* triclinic Ag2Mn3O7 in P-1, (1-10) slab: ML-r2SCAN meta-GGA ionization potential 5.7 eV
* orthorhombic TaSbO4 in Pbcn, (110) slab: ML-r2SCAN meta-GGA ionization potential 6.5 eV
* tetragonal Na2RaSiO4 in I-42m, (102) slab: ML-r2SCAN meta-GGA ionization potential 3.9 eV
* monoclinic Tb(SeO3)F in P21/m, (010) slab: ML-r2SCAN meta-GGA (remark: 4f levels left out) ionization potential 6.9 eV
* Ag2Si(PO4)2 in P-3, (0001) surface: ML-r2SCAN+rVV10 ionization potential 5.9 eV
* hexagonal Sr3MgSb2O9 in P63/mmc, (11-20) slab: ML-r2SCAN+rVV10 ionization potential 6.3 eV
* triclinic Mn4SnO10 in P-1, (-111) slab: ML-r2SCAN meta-GGA ionization potential 7.2 eV
* orthorhombic KYHgSe3 in Cmcm, (131) slab: ML-r2SCAN+rVV10 ionization potential 5.2 eV
* monoclinic C14H12O2Se in C2/c, (001) slab: ML-r2SCAN+rVV10 ionization potential 5.1 eV
* SrCaIn2Te2As2 in P1, (10-4) surface: ML-r2SCAN+rVV10 ionization potential 4.7 eV
* rhombohedral CdAlSbS in R3m, (11-20) slab: ML-r2SCAN+rVV10 ionization potential 5.3 eV
* monoclinic CHF2KO4S2 in P21/c, (13-1) slab: ML-r2SCAN+rVV10 ionization potential 7.1 eV
* orthorhombic Rb2NiS2 in Immm, (001) slab: ML-r2SCAN+rVV10 ionization potential 1.6 eV
* CsScS2 in P63/mmc, (0001) surface: ML-r2SCAN meta-GGA ionization potential 1.6 eV
* RbMgBi in P4/nmm, (103) surface: ML-r2SCAN meta-GGA ionization potential 3.2 eV
* tetragonal Zr3Ni4Bi4 in I-42m, (001) slab: ML-r2SCAN+rVV10 ionization potential 4.0 eV
* LaTaO4 in P21/c, (11-1) surface: ML-r2SCAN+rVV10 ionization potential 6.7 eV
* Tc2Po3O in P-1, (001) surface: ML-r2SCAN+rVV10 ionization potential 4.5 eV
* rhombohedral Li5SrSbTe2 in R3, (12-32) slab: ML-r2SCAN+rVV10 ionization potential 4.0 eV
* rhombohedral Ca4Ce2BiNbO12 in R-3, (0001) slab: ML-r2SCAN meta-GGA ionization potential 4.3 eV
* monoclinic AgHgF3 in P21/m, (10-1) slab: ML-r2SCAN+D4 ionization potential 6.6 eV
* orthorhombic YAsS3 in Pnma, (001) slab: ML-r2SCAN+rVV10 ionization potential 6.1 eV
* monoclinic Sr4Co6Cu2B2O21 in C2/m, (100) slab: ML-r2SCAN meta-GGA ionization potential 4.7 eV
* tetragonal Ti2WO6 in P42/mnm, (100) slab: ML-r2SCAN+U ionization potential 5.5 eV